Predictions of a model fitted to DFT for real and hypothetical materials:

[ML-r2SCAN with HSE06 band edges] MoAl5 in contact with InAlAs2(001) (remark: this method failed a lab check): barrier height Φ_Bn = 0.40 eV
[ML-r2SCAN with HSE06 band edges] Ti3Rh5 in contact with diamond(110) (remark: this method failed a lab check): barrier height Φ_Bn = 4.31 eV
[ML-r2SCAN with HSE06 band edges] Nb3Os in contact with Si(111) (remark: this method failed a lab check): barrier height Φ_Bn = 0.38 eV
[ML-r2SCAN with HSE06 band edges] NiP on diamond(111) (remark: this method failed a lab check): barrier height Φ_Bn = 4.34 eV
[ML-r2SCAN with HSE06 band edges] Mo3Ge in contact with Si(001) (remark: this method failed a lab check): barrier height Φ_Bn = 0.50 eV
[ML-r2SCAN with HSE06 band edges] CoSb in contact with β-Ga2O3(001) (remark: this method failed a lab check): barrier height Φ_Bn = 1.05 eV
[ML-r2SCAN with HSE06 band edges] PdSn in contact with AlN(0001) (remark: this method failed a lab check): barrier height Φ_Bn = 2.56 eV
[ML-r2SCAN with HSE06 band edges] PtBi2 in contact with InGaAs2(110) (remark: this method failed a lab check): barrier height Φ_Bn = 0.09 eV
[ML-r2SCAN with HSE06 band edges] SrSi in contact with AlSb(001) (remark: this method failed a lab check): barrier height Φ_Bn = 0.71 eV
[ML-r2SCAN with HSE06 band edges] Hf2Pd in contact with AlN(000-1) (remark: this method failed a lab check): barrier height Φ_Bn = 1.57 eV
[ML-r2SCAN with HSE06 band edges] NbN in contact with 3C-SiC(001) (remark: this method failed a lab check): barrier height Φ_Bn = 0.41 eV
[ML-r2SCAN with HSE06 band edges] LaSi2 in contact with c-BN(110) (remark: this method failed a lab check): barrier height Φ_Bn = 2.01 eV
[ML-r2SCAN with HSE06 band edges] ScRu in contact with β-Ga2O3(010) (remark: this method failed a lab check): barrier height Φ_Bn = 0.04 eV
[ML-r2SCAN with HSE06 band edges] LaIr2 on CdS(10-10) (remark: this method failed a lab check): barrier height Φ_Bn = -0.09 eV
[ML-r2SCAN with HSE06 band edges] Yb in contact with Ge(111) (remark: this method failed a lab check): barrier height Φ_Bn = 0.41 eV
[ML-r2SCAN with HSE06 band edges] YCu5 in contact with CdS(10-10) (remark: this method failed a lab check): barrier height Φ_Bn = -0.05 eV
[ML-r2SCAN with HSE06 band edges] TaV2 in contact with Ge(111) (remark: this method failed a lab check): barrier height Φ_Bn = 0.55 eV
[ML-r2SCAN with HSE06 band edges] YNi in contact with 6H-SiC(0001) (remark: this method failed a lab check): barrier height Φ_Bn = 0.89 eV
[ML-r2SCAN with HSE06 band edges] ScPd3 on Ge(001) (remark: this method failed a lab check): barrier height Φ_Bn = 0.49 eV
[ML-r2SCAN with HSE06 band edges] YRh5 in contact with H-terminated diamond(001) (remark: this method failed a lab check): barrier height Φ_Bn = 3.75 eV
[ML-r2SCAN with HSE06 band edges] YIn3 in contact with GaAs(110) (remark: this method failed a lab check): barrier height Φ_Bn = 0.53 eV
[ML-r2SCAN with HSE06 band edges] NbTe2 in contact with Si(110), with Ge segregation (remark: this method failed a lab check): barrier height Φ_Bn = 0.38 eV
[ML-r2SCAN with HSE06 band edges] ZrMo2 in contact with O-terminated diamond(001) (remark: this method failed a lab check): barrier height Φ_Bn = 3.40 eV
[ML-r2SCAN with HSE06 band edges] AuPb2 in contact with ZnO(0001) (remark: this method failed a lab check): barrier height Φ_Bn = -0.45 eV